# Machine-learning estimates

[ML-r²SCAN with HSE06 band edges] Li7NbO6 (R3, #146), Cl dopant on an O site, defect formation energy minimized over growth conditions (remark: further charges may be stable): defect formation energy E^f for a mid-gap Fermi level = 0.95 eV